Please note that all values here are machine-learned estimates of the indicated method's results, not actual calculations or measurements. Some random noise has been added.

Going by ML-predicted HSE06, the total association energy (energy released when the vacancy and all dopants come together, all species neutral) for a vacancy with two In and two P on neighbouring lattice sites in germanium should be 4.7 eV.
For a dopant-vacancy complex of composition C2Al2V in silicon, the ML-predicted HSE06 total binding energy (energy released on assembling the neutral cluster from isolated neutral defects) is 2.7 eV.
The relaxed separation work (lower of the values for leaving the impurity on the film or on the substrate) that ML-predicted r2SCAN+rVV10 assigns to the interface between Pd(001) and Al2O3(11-20) (corundum structure) containing Mg at 1 monolayer coverage (remark: this method failed a lab check: a work of adhesion's change between two substrates) is 1.76 J/m².
ML-predicted r2SCAN predicts the impurity-modified work of separation for the interface between Cu(001) and B-ended TiB2(0001) (aluminium diboride structure) containing 7.6e14 atoms/cm² of Cr (remark: not checked against measurements) to be 2.9 J/m².
[ML-predicted HSE06] The stepwise interstitial binding energy for a vacancy with two Sb on neighbouring lattice sites in Si (Fd-3m) after capturing the Ti interstitial (remark: all defects neutral) is about 1.62 eV.
Applied to Ag(111) in contact with B-type pentoxide-type Ta2O5(100) across an interface containing O at a dose of 6.6e14 cm^-2 (remark: this method failed a lab check: a work of adhesion's change between two substrates), ML-predicted r2SCAN+rVV10 gives the work of separation after relaxation as 1.00 J/m2.
For the 1NN complex of one P atom in place of a host Zr atom with the C_i defect in HfZrO4, we find the ML-predicted HSE06 pair dissociation energy (energy needed to split the neutral pair into isolated neutral defects) to be about 4.94 eV.
For a system consisting of the N interstitial at the boundary between SiGe(001) and a film of LaSi2 (remark: an idealized interface), the ML-predicted r2SCAN bulk-to-interface segregation energy is -3.0 eV.
